Values estimated by a neural network (not calculations)

With ML-r²SCAN, we obtain for LiBr·2H$_{2}$O [P2$_{1}$/c, monoclinic] a phonon contribution to the Helmholtz free energy (T = 600 K) of 73 meV atom⁻¹.
With ML-r2SCAN+rVV10, we obtain for MgAl2HfN4 [R-3m] a phonon contribution to the Helmholtz free energy (T = 600 K) of -4 meV atom⁻¹.
Calculations on Al$_{3}$InTe$_{6}$ [P42$_{1}$2, tetragonal] with ML-r2SCAN+rVV10 yield a phonon contribution to the Helmholtz free energy (T = 600 K) of -196 meV atom⁻¹.
Calculations on AuNaF$_{4}$ [C2/c, monoclinic] with ML-r²SCAN yield a phonon contribution to the Helmholtz free energy (T = 600 K) of -111 meV atom⁻¹.
Calculations on LiNdP4O12 [C2/c] with ML-r²SCAN yield a phonon contribution to the Helmholtz free energy (T = 600 K) of 6 meV atom⁻¹.
Calculations on ScSrTe3 [P-31m] with ML-r2SCAN+rVV10 yield a phonon contribution to the Helmholtz free energy (T = 600 K) of -228 meV atom⁻¹.
Calculations on Sr6Zr2Ge3Se8S8 [P21/m] with ML-r2SCAN+rVV10 yield a phonon contribution to the Helmholtz free energy (T = 600 K) of -171 meV atom⁻¹.
Calculations on La$_{16}$GeSi$_{23}$O$_{72}$ [Cm, monoclinic] with ML-r²SCAN yield a phonon contribution to the Helmholtz free energy (T = 600 K) of -21 meV atom⁻¹.
Calculations on Ba2GeBi6Te2S11 [Fmm2] with ML-r2SCAN+rVV10 yield a phonon contribution to the Helmholtz free energy (T = 600 K) of -196 meV atom⁻¹.
With ML-r2SCAN+U, we obtain for CaFeSi$_{2}$O$_{6}$ [P$\bar{1}$, triclinic] a phonon contribution to the Helmholtz free energy (T = 600 K) of -10 meV atom⁻¹.
With ML-r2SCAN+rVV10, we obtain for MoWTeSeS$_{2}$ [P3m1, trigonal] a phonon contribution to the Helmholtz free energy (T = 600 K) of -113 meV atom⁻¹.
With ML-r2SCAN+U, we obtain for PdNiS$_{3}$ [R$\bar{3}$, rhombohedral] a phonon contribution to the Helmholtz free energy (T = 600 K) of -102 meV atom⁻¹.
Calculations on SnV$_{2}$Ti [Ama2, orthorhombic] with ML-r2SCAN+rVV10 yield a phonon contribution to the Helmholtz free energy (T = 600 K) of -136 meV atom⁻¹.
Calculations on ZnCl$_{2}$ [I4$_{1}$/acd, tetragonal] with ML-r2SCAN+rVV10 yield a phonon contribution to the Helmholtz free energy (T = 600 K) of -169 meV atom⁻¹.
Calculations on Sn$_{2}$Zn$_{4}$Mg [I4/mcm, tetragonal] with ML-r²SCAN yield a phonon contribution to the Helmholtz free energy (T = 600 K) of -213 meV atom⁻¹.
With ML-r2SCAN+rVV10, we obtain for C$_{10}$H$_{7}$Cl$_{2}$NO [P$\bar{1}$, triclinic] a phonon contribution to the Helmholtz free energy (T = 600 K) of 121 meV atom⁻¹.
With ML-r²SCAN, we obtain for In$_{2}$BaF$_{8}$ [C2/m, monoclinic] a phonon contribution to the Helmholtz free energy (T = 600 K) of -97 meV atom⁻¹.
Calculations on LaSF [P4/nmm, tetragonal] with ML-r²SCAN yield a phonon contribution to the Helmholtz free energy (T = 600 K) of -128 meV atom⁻¹.
Calculations on Ag$_{2}$PbCuN$_{6}$O$_{12}$ [C2/c, monoclinic] with ML-r²SCAN yield a phonon contribution to the Helmholtz free energy (T = 600 K) of -67 meV atom⁻¹.
Calculations on RhYCa$_{3}$O$_{6}$ [R$\bar{3}$c, rhombohedral] with ML-r2SCAN+U yield a phonon contribution to the Helmholtz free energy (T = 600 K) of -61 meV atom⁻¹.
Calculations on KGaAl<sub>2</sub>SnP<sub>4</sub> [No. 160] with ML-r2SCAN+rVV10 yield a phonon contribution to the Helmholtz free energy (T = 600 K) of -112 meV atom⁻¹.
Calculations on SnAl$_{2}$MgN$_{4}$ [I$\bar{4}$2m, tetragonal] with ML-r²SCAN yield a phonon contribution to the Helmholtz free energy (T = 600 K) of 5 meV atom⁻¹.
With ML-r²SCAN, we obtain for MgAlH5 [C2221] a phonon contribution to the Helmholtz free energy (T = 600 K) of 108 meV atom⁻¹.
Calculations on Ca$_{3}$P$_{2}$ [R$\bar{3}$c, rhombohedral] with ML-r²SCAN yield a phonon contribution to the Helmholtz free energy (T = 600 K) of -135 meV atom⁻¹.